At the ML-r²SCAN level, SrFeNi2Ge (space group P4/mmm) shows an interband ε2 (1.25 eV) of 29.1.
At the ML-r²SCAN level, YPd₂Ge₃ (space group C2/m) shows an interband ε2 (1.25 eV) of 30.3.
At the ML-r²SCAN level, Mg₅SbAu₄ (space group P4/mmm) shows an interband ε2 (1.25 eV) of 32.7.
At the ML-r²SCAN level, YTi₂Pd₈ (space group C2/m) shows an interband ε2 (1.25 eV) of 29.0.
At the ML-r²SCAN level, V₃Nb₁₃ (space group Amm2) shows an interband ε2 (1.25 eV) of 20.9.
According to ML-r²SCAN, Mg3Cd11 (space group Immm) has an interband ε2 (1.25 eV) of 45.8.
According to ML-r²SCAN, Ni₂Pt₂H (space group I2₁2₁2₁) has an interband ε2 (1.25 eV) of 37.8.
According to ML-r²SCAN, Sc₂Al₁₁In₂CoRh₁₂ (space group P6₃/mmc) has an interband ε2 (1.25 eV) of 31.3.
According to ML-r²SCAN, Y₂Cu₇Zn (space group P4̄m2) has an interband ε2 (1.25 eV) of 23.8.
At the ML-r²SCAN level, Ca₅IrAg₄ (space group P4/mmm) shows an interband ε2 (1.25 eV) of 17.5.
At the ML-r²SCAN level, Pt₁₂Ga₃Sb (space group P4/mmm) shows an interband ε2 (1.25 eV) of 31.0.
At the ML-r2SCAN+rVV10 level, SrAg₂TeSe₄ (space group Imma) shows an interband ε2 (1.25 eV) of 25.5.
At the ML-r²SCAN level, Ba₂MgAg₂ (space group P4/mbm) shows an interband ε2 (1.25 eV) of 22.0.
According to ML-r²SCAN, VGaCo₂Cu₂Pd (space group P2₁) has an interband ε2 (1.25 eV) of 41.6.
At the ML-r²SCAN level, BaScNi₂Sn₄ (space group Amm2) shows an interband ε2 (1.25 eV) of 19.1.
According to ML-r2SCAN+rVV10, Na₃Ag₂Cl₇ (space group I4/mmm) has an interband ε2 (1.25 eV) of 3.42.
According to ML-r²SCAN, RbPtGa₆ (space group P4/mmm) has an interband ε2 (1.25 eV) of 25.6.
At the ML-r²SCAN level, Yb₂ScZn₆Sn₃Pd₆ (space group P3m1) shows an interband ε2 (1.25 eV) of 27.1.
According to ML-r²SCAN, DyScLi₂ (space group Fm3̄m) has an interband ε2 (1.25 eV) of 22.6.
At the ML-r²SCAN level, Pt₇Sn₂ (space group P3̄1m) shows an interband ε2 (1.25 eV) of 36.1.
At the ML-r²SCAN level, Ti₆Ni₂Ag (space group Immm) shows an interband ε2 (1.25 eV) of 38.8.
According to ML-r2SCAN+rVV10, Ca₂Pb₂Bi (space group P2₁/m) has an interband ε2 (1.25 eV) of 29.2.
At the ML-r²SCAN level, Sc₂ZrGa₉ (space group P4/mmm) shows an interband ε2 (1.25 eV) of 23.6.
At the ML-r²SCAN level, Ti₃NiIn₂Al₃ (space group P6̄2m) shows an interband ε2 (1.25 eV) of 29.2.